Sn4Ag4Ba3 [Immm, orthorhombic] by ML-r2SCAN+rVV10 => heat of formation -0.5 eV per atom
amorphous C91P9 oxide by ML-r2SCAN+rVV10 (remark: a learned potential made the glass) => dens. 2.8 g/cm³
amorphous Zn60Si21In19 oxide by ML-r2SCAN+rVV10 (remark: a learned potential made the glass) => E-modulus 90 GPa
ordered K0.75Li0.25PtPS2 [P1, triclinic] by ML-r2SCAN, over all directions => CBM effective mass 0.8 m₀
ordered Ge0.5Si0.5Te2 [I-4, tetragonal] by ML-r²SCAN => predicted VBM–CBM gap 0.6 eV
two-layer ThTe3 slab by ML-r2SCAN+rVV10 (remark: this method failed a lab check) => ideal work of separation 0.29 J/m2
CsTlBi2Te4Pb [R-3m] by ML-r²SCAN => heat of formation -0.5 eV per atom
ScF3 [Pm-3m, cubic], hydrogen interstitial by ML-HSE06 (remark: further charges may be stable) => E(0/-) - E_VBM 6.9 eV
ZnRb4As2 [R-3m, rhombohedral], arsenic self-interstitial by ML-HSE06 (remark: further charges may be stable) => E(0/-) - E_VBM 0.9 eV
amorphous (Al2O3)0.492(SiO2)0.266(CaO)0.172(B2O3)0.07 by ML-r2SCAN with HSE06's shift (remark: a learned potential made the glass; this method failed a lab check) => predicted Tauc gap 6.1 eV
Zr0.6Al0.4O1.8/WSe2 monolayer heterojunction by ML-r2SCAN with hybrid band edges (remark: a learned potential made the glass; this method failed a lab check) => conduction-edge offset (Zr0.6Al0.4O1.8 relative to WSe2) 1.2 eV
Mo6Re5V9Ti6Zr4 (010) [Cmmm, orthorhombic] by ML-r²SCAN => surface energy σ 2.4 J/m2
CoHfSi [Pnma, orthorhombic] by ML-PBEsol => bulk elastic modulus 194 GPa
Ru3Ga on a HfO2 substrate by ML-r²SCAN (remark: a learned potential made the glass; this method failed a lab check) => effective work function (EWF) 4.3 eV
Ba2NdTaO6 [C2] by ML-r2SCAN, quasi-harmonic to first order => mean linear thermal expansion coefficient at 300 K from r2SCAN 8 10⁻⁶/K
NiCdSeSO4 [P1, triclinic] by ML-HSE06 => ion-clamped dielectric constant 3.6